Estimates, from a fitted model

# ML-estimated thermal conductivity k [W m⁻¹ K⁻¹]; ML-estimated hardness [GPa]
Na6Zn2Ag2SnSe8, 0.54, 1.5
Er2PdAs2, 1.8, 4.0
Zn0.95Cs0.05Fe2Se3, 3.1, 1.8
GeO, 6.4, 3.5
LuAgS2, 1.2, 1.8
Hf0.6Zr0.4I4, 0.56, 0.8
P4_2/mnm RbAg5Te3, 0.19, 0.62
Ta2CoS6, 7.7, 3.2
P4/nmm NaBiSeO, 0.9, 1.3
La4AlSbSe9, 0.59, 3.0
AgNbGeO, 11, 4.0
S2CuMo, 2.2, 3.4
CeV4Sb12, 1.5, 3.7
LiScSn, 4.0, 3.6
Ag3Ca2SbO6, 2.6, 4.1
S0.5Te0.5, 1.9, 1.0